Properties predicted by machine learning for real and hypothetical materials:

With ML-r2SCAN+rVV10, we obtain for NiMnSb(111)/AlAs(110) (remark: this method failed a lab check) an ideal work of separation of 1.83 J m⁻².